Output of a DFT surrogate for real and hypothetical materials:

monoclinic Ge3P3S6Se9W2 (space group #12) was studied in ML-r2SCAN+rVV10, where its average sound speed v_avg equals 1.78 km s⁻¹. Within ML-r²SCAN, orthorhombic Au2CuHf2ScZn3 (space group #38) is found to have an average sound speed v_avg of 2.20 km s⁻¹. Ba3Pa10In (space group Immm) was studied in ML-r²SCAN, where its average sound speed v_avg equals 1.69 km s⁻¹. Within ML-r²SCAN, hexagonal AgAl15B2Hf12Ru2Ti (space group #189) is found to have an average sound speed v_avg of 3.54 km s⁻¹.